These notes report only estimates from a machine-learned model of what the named methods would give, not calculations or measurements. Some random noise has been added.

The interfacial work of separation for Pt (111)/wolframite-structured InTaO$_{4}$ ($\bar{1}$11) with B at a dose of 3.5e14 cm^-2 between film and substrate (remark: this method failed a lab check: a work of adhesion's change between two substrates), according to ML-predicted r²SCAN+rVV10, is 1.52 J/m².
Here the film-substrate work of separation (including relaxation, with the impurity remaining on the surface where it is more stable) for Au (111) in contact with B-terminated aluminium diboride-structured TiB$_{2}$ (0001) across an interface containing 7.2e14 Mg atoms per square centimetre (remark: not checked against measurements) is given by ML-predicted r²SCAN as about 2.01 J/m².
The ML-predicted r²SCAN+rVV10 prediction for the separation energy per unit area (after relaxation, impurity kept on the side that minimizes the energy) of the Co (0001)-on-X1 oxyorthosilicate-structured La$_{2}$SiO$_{5}$ (100) interface carrying 5.7e14 F atoms per square centimetre (remark: this method failed a lab check: a work of adhesion's change between two substrates) is 0.9 J/m².
We report the ML-predicted r²SCAN+rVV10 relaxed separation work (lower of the values for leaving the impurity on the film or on the substrate) for an interface holding F impurities at 1.0e15 cm⁻² between Ta (110) and HfO$_{2}$ (001) (tetragonal zirconia type) (remark: this method failed a lab check: a work of adhesion's change between two substrates) as 0.93 J/m².
For the work of separation (relaxed separated slabs minus the joined interface, per unit area, with the impurity on its preferred side) of the Pb (001)/C40-structured TaSi$_{2}$ (11$\bar{2}$1) boundary decorated with a sheet density of 1.2e15 N atoms per cm² (remark: not checked against measurements), ML-predicted r²SCAN yields 0.3 J/m².
